Calculated results with some random noise added

{"compound": "α-quartz SiO2", "system": "Ga_Si substitutional defect with the S_O substitutional defect as its nearest neighbour", "method": "approximate HSE06", "transition level above valence band (+2/+1) [eV]": 1.14}